Neural-network predictions for materials that may not exist (not first-principles results).

Crystal & Space group & System & Method & Defect formation enthalpy ΔH_f [eV] \\
\hline
Ba₈IrPd₅ & I4̄ & neutral Va_Pd center, Pd-rich & ML-r2SCAN & 0.6 \\
Ca₂MgGe₂ & P4/mbm & neutral Va_Mg center, Mg-rich & ML-r2SCAN & 1.5 \\
HfSc₇Co₄ & I4/mcm & neutral Va_Co center, Co-rich & ML-r2SCAN & 0.9 \\
BeHf₄Si₃ & P6₃/mmc & neutral Va_Be center, Be-rich & ML-r2SCAN & 1.2 \\
K₅ErSe₄O₁₆ & C2/c & neutral Va_O center, O-rich & ML-r2SCAN & 1.1 \\
BaPd3Sb2 & C2/m & neutral Ba vacancy, Ba-rich & ML-r2SCAN & 3.8 \\
NdBO & Cmcm & neutral O vacancy, O-rich & ML-r2SCAN & 6.2 \\
Ta₄Cr₂Ti₅ & Ibam & neutral Va_Ta center, Ta-rich & ML-r2SCAN & 2.5 \\
CrZr₃₁N₃₂ & Pm3̄m & neutral Va_Zr center, Zr-rich & ML-r2SCAN & 1.9 \\
TiRu₃ & Pm3̄m & neutral Va_Ti center, Ti-rich & ML-r2SCAN & 4.3 \\
BaSr2Ir & Cm & neutral Ir vacancy, Ir-rich & ML-r2SCAN & 0.6 \\
BaFe₂S₄ & P4/nbm & neutral Va_Fe center, Fe-rich & ML-r²SCAN+rVV10 & 3.4 \\
V₃CaGe₂O₁₁ & Pnnn & neutral Va_O center, O-rich & ML-r2SCAN & 3.4 \\
BaCa₁₁Si₄Se₁₀ & P2₁/m & neutral Va_Se center, Se-rich & ML-r2SCAN & 4.8 \\
YGaAlN₃ & P1 & neutral Va_N center, N-rich & ML-r2SCAN & 3.6 \\
Hg₃W₈Se₁₆ & P3̄m1 & neutral Va_Se center, Se-rich & ML-r²SCAN+rVV10 & 3.1 \\
MgAu2O4 & P4122 & neutral O vacancy, O-rich & ML-r²SCAN+U & 2.2 \\
Ti₂MoTc₂Co & P3̄m1 & neutral Va_Tc center, Tc-rich & ML-r2SCAN & 2.7 \\
Ca₃Cd₂ & R3̄ & neutral Va_Cd center, Cd-rich & ML-r2SCAN & 1.0 \\
BeSc2CO2 & P63mc & neutral Be vacancy, Be-rich & ML-r2SCAN & 2.5 \\
ScTiN₂ & C2/m & neutral Va_N center, N-rich & ML-r2SCAN & 3.8 \\
CuCr₂WO₈ & Cmmm & neutral Va_W center, W-rich & ML-r²SCAN+U & 10.7 \\
Ra₃Al₂Si₁₆S₃₇O & F4̄3m & neutral Va_S center, S-rich & ML-r2SCAN & 1.6 \\
Cr₂ZnGe & F4̄3m & neutral Va_Ge center, Ge-rich & ML-r2SCAN & 0.6 \\